Surrogate-model predictions

Calculations on a film of tetragonal Zr$_{3}$Ge(100) on columbite CaNb$_{2}$O$_{6}$(100) with ML-r2SCAN+rVV10 (remark: this method failed a lab check: work of separation) yield a work of separation of 1.32 J/m².
Calculations on a film of tetragonal SrO$_{2}$(001) on trigonal CaMg$_{2}$N$_{2}$(0001) with ML-r2SCAN+rVV10 yield a work of separation of 0.69 J/m².